Formula, Theory, Remark, per-atom formation energy [eV per atom]
Nb76Zr7B17 glass, ML-DFT-r2SCAN, a learned potential made the glass, -0.02
amorphous Al0.62B0.32Ge0.06O1.075N0.303, ML-r2SCAN+rVV10, a learned potential made the glass, -2.48
amorphous La49C32H19 (mass density 1.916 g cm⁻³), ML-r2SCAN+rVV10, a learned potential made the glass, -0.27
"amorphous B84H16 (at.%, mass density 2.277 g cm⁻³)", ML-r2SCAN+rVV10, a learned potential made the glass, 0.19
amorphous Ni16Si60O8H16 (mass density 1.943 g cm⁻³), ML-r2SCAN+rVV10, a learned potential made the glass, -0.21
amorphous Si52C48 (mass density 2.944 g cm⁻³), ML-r2SCAN+rVV10, a learned potential made the glass, 0.17
amorphous 81.7HfO2·13.6ZrO2·4.7Ta2O5, ML-r2SCAN+rVV10, a learned potential made the glass, -3.66
Fe75Cu6B19 glass, ML-DFT-r2SCAN, a learned potential made the glass, 0.06